Learned estimates of DFT results for real and hypothetical materials (not calculations).

BaMgGe2O6 [C2/c] / ML-r²SCAN / εs: 9.6